Neither calculated nor measured, every value below is a machine-learned model's estimate of what the named method would find. Some random noise has been added.

The ML-estimated r2SCAN+rVV10 functional places the relaxed interfacial work of separation for an overlayer of CuAu(101) on Ti-ended TiB2(0001) (aluminium diboride structure) with O at a dose of 1.2e15 cm^-2 at the buried interface (remark: this method has passed no lab check, and failed one on pairs that react) at 0.5 J/m².
For Mn5Si3-type Ti5Si3(10-10) covered first with Mn impurities at 1.1e15 cm⁻² and then with W(110) (remark: not checked against measurements), the ML-estimated r2SCAN relaxed work of separation (impurity left on the energetically preferred surface) is 4.5 J/m2.
The ML-estimated r2SCAN segregation energy for P occupying one Ge site at an interface site in the W/Ge(111) stack (remark: an idealized interface) is -1.23 eV.
We report the ML-estimated HSE06 complex binding energy (sum of the two neutral formation energies minus that of the neutral pair) for the Nb_i defect next to Se on the O sublattice in Ga2O3 (C2/m) as -1.0 eV.
